Machine-learning estimates, not calculations

Formula; Symmetry; System; Functional; Migration barrier [eV]
tetragonal SnO; -; hafnium interstitial migration, charge state +1; ML-predicted r2SCAN; 1.18
rock salt TiN; -; gold–vacancy pair moving on the nitrogen sublattice; ML-estimated r2SCAN; 3.61
zinc blende GaSb; -; tungsten interstitial migration, charge state +1; ML-HSE06; 0.96
InGaAs2; P-4m2; Mo migration by the interstitial mechanism, ordered zinc-blende, charge 0; ML-r2SCAN; 0.71
bixbyite Sc2O3; -; sulfur–vacancy pair moving on the oxygen sublattice, charge state 0; ML-predicted HSE06; 3.73
ZrO2; P42/nmc; Pt migration by the interstitial mechanism, tetragonal, charge +2; ML-predicted r2SCAN; 2.23
fcc Ni; -; oxygen–vacancy pair moving on the nickel sublattice; ML-r2SCAN; 1.01
bixbyite In2O3; -; tungsten–vacancy pair moving on the indium sublattice, charge state -2; ML-r2SCAN; 3.17
Si3N4; P63/m; As migration by the interstitial mechanism, β-phase, charge +3; ML-HSE06; 0.34
fcc Ir; -; chromium–vacancy pair moving on the iridium sublattice; ML-r2SCAN; 2.39
wurtzite BeO; -; sulfur interstitial migration, charge state -2; ML-HSE06; 2.48
zinc blende AlAs; -; boron interstitial migration, charge state 0; surrogate r2SCAN; 0.78
α-quartz SiO2; -; selenium interstitial migration, charge state -2; ML-predicted r2SCAN; 0.55
bixbyite Y2O3; -; sulfur–vacancy pair moving on the oxygen sublattice, charge state 0; ML-predicted r2SCAN; 2.89
rhombohedral AlLaO3; -; sulfur interstitial migration, charge state +2; ML-predicted r2SCAN; 1.66
WS2; P63/mmc; Hf migration by the interstitial mechanism, bulk 2H, charge +2; ML-predicted r2SCAN; 1.58
Ga2O3; C2/m; W migration by the vacancy mechanism, β-phase, on Ga's site, paired with a vacancy of Ga, charge 0; ML-r2SCAN; 2.97
zinc blende GaAs; -; sulfur–vacancy pair moving on the arsenic sublattice, charge state -1; ML-estimated r2SCAN; 2.63
wurtzite ZnO; -; molybdenum–vacancy pair moving on the zinc sublattice, charge state -2; estimated r2SCAN; 1.44
3C-SiC; -; iodine–vacancy pair moving on the carbon sublattice, charge state +1; ML-predicted r2SCAN; 5.82
garnet Al5Y3O12; -; nickel interstitial migration, charge state +3; ML-estimated r2SCAN; 0.96
rhombohedral YOF; -; titanium interstitial migration, charge state 0; ML-r2SCAN; 1.6
HfSiO4; I41/amd; P migration by the interstitial mechanism, zircon-type, charge +1; estimated r2SCAN; 1.08
anatase TiO2; -; fluorine interstitial migration, charge state +1; ML-predicted r2SCAN; 1.65